Machine-learning estimates, not calculations

monoclinic Al2O3(100) covered by Sn(110); ML-estimated r2SCAN+rVV10 (remark: this method failed a lab check: work of separation); separation work: 0.32 J/m2
V2GaC(10-10) covered by ScAl3(110); ML-estimated r2SCAN+rVV10; separation work: 2.21 J/m2
TiRu(100) covered by MoB(001); ML-estimated r2SCAN+rVV10; separation work: 5.33 J/m2
Fm-3m Th(111) on P4/mmm NbRu(101); ML-estimated r2SCAN+rVV10; separation work: 3.43 J/m2
Sr3GeO(010) covered by ZrGe(010); ML-estimated r2SCAN+rVV10 (remark: this method failed a lab check: work of separation); separation work: 1.52 J/m2
LaOS(201) covered by K2PtS2(011); ML-estimated r2SCAN+rVV10; separation work: 0.55 J/m2
film of Tl(0001) on litharge-structured PbO(001); ML-estimated r2SCAN+rVV10 (remark: this method failed a lab check: a work of adhesion's change between two substrates); ideal work of separation (W_sep): 0.39 J/m2
SrCl2(111) covered by MgO2H2(0001); ML-estimated r2SCAN+rVV10; separation work: 0.18 J/m2
film of In(101) on orthorhombic perovskite-structured LaInO3(010); ML-estimated r2SCAN+rVV10 (remark: this method failed a lab check: a work of adhesion's change between two substrates); ideal work of separation (W_sep): 1.96 J/m2
PtGe2(010) covered by ScGe2(010); ML-estimated r2SCAN+rVV10; separation work: 2.33 J/m2
Au2O3(010) covered by LiI(100); ML-estimated r2SCAN+rVV10; separation work: 1.52 J/m2
Pm-3n Nb3Te(111) on P63mc ZnS(10-10); ML-estimated r2SCAN+rVV10 (remark: this method failed a lab check: work of separation); separation work: 1.97 J/m2
PdCoO2(0001) covered by NdCd(111); ML-estimated r2SCAN+rVV10; separation work: 4.43 J/m2
TiGe2(111) covered by NbAu2(11-20); ML-estimated r2SCAN+rVV10; separation work: 2.62 J/m2
I4/mcm Co2B(110) on Fm-3m Ir(111); ML-estimated r2SCAN+rVV10; separation work: 5.09 J/m2
HfO2(010) [Pbca] covered by Bi3Se4(0001); ML-estimated r2SCAN+rVV10 (remark: this method failed a lab check: work of separation); separation work: 0.68 J/m2
MgSe2(100) covered by CaS(100); ML-estimated r2SCAN+rVV10; separation work: 0.38 J/m2
P63/mmc Ti2GaN(10-11) on F-43m BeS(110); ML-estimated r2SCAN+rVV10 (remark: this method failed a lab check: work of separation); separation work: 1.05 J/m2
film of Zn(0001) on scheelite-structured CaMoO4(112); ML-estimated r2SCAN+rVV10 (remark: this method failed a lab check: a work of adhesion's change between two substrates); ideal work of separation (W_sep): 0.39 J/m2
Ni3P(110) covered by MoSi2(001); ML-estimated r2SCAN+rVV10; separation work: 3.14 J/m2
Pm-3m NbIr3(100) on Fm-3m Ni(100); ML-estimated r2SCAN+rVV10; separation work: 5.38 J/m2
Er2O2Se(0001) covered by Rh(111); ML-estimated r2SCAN+rVV10 (remark: this method failed a lab check: work of separation); separation work: 1.65 J/m2
InS(100) covered by Ti3AlN(110); ML-estimated r2SCAN+rVV10 (remark: this method failed a lab check: work of separation); separation work: 3.08 J/m2
CaS(100) covered by AlGaAs2(001) [zincblende (100)]; ML-estimated r2SCAN+rVV10; separation work: 0.77 J/m2